Estimates for ideal, clean interfaces

According to estimated r2SCAN+rVV10, I4/mcm CuAl2(211) on Im-3m Na(100) has a work of separation of 1.11 J m-2.